| Formula | Space group | System | Functional | Remark | Result |
|---|---|---|---|---|---|
| amorphous Si0.7Pr0.3O1.85 on GaN | - | - | ML-r2SCAN with hybrid band edges | a learned potential made the glass; this method failed a lab check; 4f levels left out | conduction band offset (insulator relative to the semiconductor) 3.2 eV |
| IrTaO4 | Cmmm | (100) surface | ML-r²SCAN | - | work function Φ 5.6 eV |
| crystalline W$_{3}$Ta in contact with ZrO$_{2}$ | - | - | ML-r²SCAN | a learned potential made the glass; this method failed a lab check | effective work function (EWF) 3.9 eV |
| a-Si$_{0.8}$La$_{0.13}$Zr$_{0.07}$O$_{x}$N$_{y}$ (N/(N+O) = 0.44) | - | - | ML-r2SCAN with HSE06's shift | a learned potential made the glass; this method failed a lab check | predicted Tauc gap energy E$_{T}$ 4.2 eV |
| NiZnSr$_{3}$O$_{6}$ | R-3c | - | ML-r2SCAN+U | - | shear modulus 66 GPa |
| amorphous Co$_{32}$Fe$_{56}$Nb$_{12}$ alloy | - | - | ML-r²SCAN | a learned potential made the glass | E$_{form}$ 0.1 eV per atom |
| Tc$_{2}$Nb$_{5}$Ta$_{5}$ | C2/m | (001) facet | ML-r²SCAN | - | work function Φ 4.4 eV |
| AlMn$_{2}$Ge | I4mm | - | ML-r²SCAN | without LO-TO splitting | highest optical phonon frequency at Γ 318 cm-1 |
| Al4SnO7 | Pmn21 | - | ML-r2SCAN+rVV10 | - | predicted E$_{gap}$ 3.9 eV |
| Cd(0001) on a MgSiN$_{2}$(010) substrate | - | - | ML-r2SCAN+rVV10 | this method failed a lab check | ideal work of separation (W$_{sep}$) 0.8 J/m^2 |
| Nd24AgIr7O48 | Cm | - | ML-HSE06 | 4f levels left out | predicted E$_{gap}$ 1.4 eV |
| Mg$_{5}$Mn | Cmmm | - | ML-r²SCAN | without LO-TO splitting | highest optical phonon frequency at Γ 297 cm-1 |
| Zn$_{4}$Ca$_{3}$Si$_{4}$ | Immm | - | ML-r²SCAN | - | formation enthalpy -0.4 eV per atom |
| Ta4Fe3 | P6/mmm | (21-31) surface | ML-RPBE | - | O adsorption energy (RPBE) -2.4 eV |
| amorphous SiO$_{2}$/HfO$_{2}$ with a mixed-oxide dipole layer (75% Dy, 25% Hg) | - | - | ML-r²SCAN | a learned potential made the glass; this method failed a lab check; the HfO2 is largely crystalline | threshold-voltage change (ΔV$_{TH}$) -0.66 V |
| a-SiO$_{2}$-Sc$_{2}$O$_{3}$-Al$_{2}$O$_{3}$-TiO$_{2}$ (21 mol% Sc$_{2}$O$_{3}$, 18.9 mol% Al$_{2}$O$_{3}$ and 9.8 mol% TiO$_{2}$, balance SiO$_{2}$) | - | - | ML-r²SCAN | a learned potential made the glass | predicted bandgap with tail states 3.5 eV |
| Be$_{2}$LaN$_{2}$ | I4/mcm | - | ML-r2SCAN+rVV10 | - | shear modulus 87 GPa |
| Pu4GeW4O16 | C2/c | - | ML-r²SCAN | - | average electron effective mass 13 mₑ |
| RhIn on Ga$_{2}$AsP(110) | - | - | ML-r2SCAN with HSE06 band edges | this method failed a lab check | n-type SBH 1.2 eV |
| H in Ru at 600 K | - | - | ML-r²SCAN | - | ΔG$_{seg}$ (bulk → GB) -0.5 eV |
| V$_{2}$AlN$_{3}$ | P6$_{3}$/mcm | (10-10) facet | ML-GGA-PBEsol | - | work function Φ 3.6 eV |
| amorphous Sn33W28Ge28Zr11 oxide | - | - | ML-r2SCAN+rVV10 | a learned potential made the glass | density 5.5 g/cm^3 |
| CO | Pca2$_{1}$ | B substitutional on C | ML-HSE06 | further charges may be stable | acceptor ionization energy (0/-1) 2.6 eV |
| SrHfO3 | R-3 | (0001) surface | ML-r²SCAN | - | valence band maximum below the vacuum level 3.5 eV |